Estimates from a network trained on simulations for materials that may not exist

1. PbTi3O7 (001) deposited on Ba3Nb2O8 (01-12), lattice match 2: ML-r²SCAN+rVV10 with HSE06 band edges valence band discontinuity ΔE_v (positive if higher in PbTi3O7) 1.13 eV
2. CdTe (110) deposited on SrMg2Bi2 (10-11): ML-r²SCAN+rVV10 with HSE06 band edges valence band discontinuity ΔE_v (positive if higher in CdTe) -1.23 eV
3. R-3m KLuS2(10-14) on P42/mnm TiO2(101): ML-r²SCAN+rVV10 with HSE06 band edges valence band discontinuity ΔE_v (positive if higher in KLuS2) 1.59 eV
4. RbNdSe2 (10-14) deposited on TiO2 (101) [I41/amd], lattice match 3: ML-r²SCAN+rVV10 with HSE06 band edges (remark: 4f levels left out) valence band discontinuity ΔE_v (positive if higher in RbNdSe2) 2.79 eV